Surrogate-model predictions

ML-estimated r2SCAN+rVV10 predicts that the SrHg(111)/WSi2(001) interface has an interface separation energy of 1.9 J m-2. ML-estimated r2SCAN+rVV10 gives Zn(0001) on CaTiO3(001) (orthorhombic perovskite structure) (remark: this method failed a lab check: a work of adhesion's change between two substrates) a work of interfacial separation per unit area of 0.6 J m-2. ML-estimated r2SCAN+rVV10 predicts that Pnma CaTiO3(010) on P2/c YTaO4(001) has an interface separation energy of 2 J m-2. ML-estimated r2SCAN+rVV10 gives Be(0001) on BaO(110) (rock salt structure) (remark: this method failed a lab check: a work of adhesion's change between two substrates) a work of interfacial separation per unit area of 0.7 J m-2. ML-estimated r2SCAN+rVV10 predicts that the V6Si5(011)/PdGe(011) interface has an interface separation energy of 2.4 J m-2. ML-estimated r2SCAN+rVV10 gives Pm-3m NdZn(100) on Fm-3m ThN(100) an interface separation energy of 2.6 J m-2. ML-estimated r2SCAN+rVV10 predicts that P42/nmc ZrO2(001) on Fd-3m MgSc2S4(110) has an interface separation energy of 1.4 J m-2. ML-estimated r2SCAN+rVV10 gives the AuSn(0001)/Ti6O(0001) interface an interface separation energy of 3.4 J m-2.